Surrogate-model predictions

Calculations on Sc (0001)/Ni$_{2}$Si (210) (Co2Si structure) with ML-estimated r2SCAN+rVV10 (remark: this method has passed no lab check, and failed one on pairs that react) yield a work of separation of 3.74 J/m².

Calculations on SmRh (110) deposited on Ca$_{3}$SiO (001) with ML-estimated r2SCAN+rVV10 (remark: this method failed a lab check: work of separation) yield a work of separation of 1.33 J/m².

With ML-estimated r2SCAN+rVV10, we obtain for I4/mmm In(001) on Cmcm Pd3S(110) a work of separation of 2.61 J/m².

Calculations on ScTaO$_{4}$ (110) deposited on MgNb$_{2}$O$_{6}$ (110) with ML-estimated r2SCAN+rVV10 yield a work of separation of 1.4 J/m².

Calculations on Cr$_{3}$C (011) deposited on SrSn (111) with ML-estimated r2SCAN+rVV10 yield a work of separation of 2.39 J/m².

Calculations on Cs (110) deposited on LaGaO$_{3}$ (100) with ML-estimated r2SCAN+rVV10 (remark: this method failed a lab check: work of separation) yield a work of separation of 0.56 J/m².

Calculations on fcc Co (100) deposited on MoO$_{3}$ (100) with ML-estimated r2SCAN+rVV10 (remark: this method failed a lab check: work of separation) yield a work of separation of 1.49 J/m².

Calculations on CuAu (110) deposited on Ag$_{2}$BaSnS$_{4}$ (100) with ML-estimated r2SCAN+rVV10 (remark: this method failed a lab check: work of separation) yield a work of separation of 1.15 J/m².

With ML-estimated r2SCAN+rVV10, we obtain for TiGe$_{2}$ (111) deposited on HfS$_{3}$ (001) (remark: this method failed a lab check: work of separation) a work of separation of 0.31 J/m².

Calculations on Ga$_{2}$Te$_{5}$ (101) deposited on Sr$_{2}$PdO$_{3}$ (001) with ML-estimated r2SCAN+rVV10 yield a work of separation of 0.43 J/m².

Calculations on TaIr$_{3}$ (110) deposited on SrTl (110) with ML-estimated r2SCAN+rVV10 yield a work of separation of 3.29 J/m².

With ML-estimated r2SCAN+rVV10, we obtain for Pm-3m YMg(110) on P42/mnm MgF2(110) (remark: this method failed a lab check: work of separation) a work of separation of 0.92 J/m².

With ML-estimated r2SCAN+rVV10, we obtain for V$_{5}$Si$_{3}$ (101) deposited on W$_{2}$C (010) a work of separation of 5.76 J/m².

With ML-estimated r2SCAN+rVV10, we obtain for WS$_{2}$ (0001) deposited on Li$_{2}$Se (111) a work of separation of 0.27 J/m².

Calculations on PtSi (011) deposited on ErAs (100) with ML-estimated r2SCAN+rVV10 yield a work of separation of 1.53 J/m².

With ML-estimated r2SCAN+rVV10, we obtain for ScGe$_{2}$ (021) deposited on ZrGe$_{2}$ (010) a work of separation of 2.34 J/m².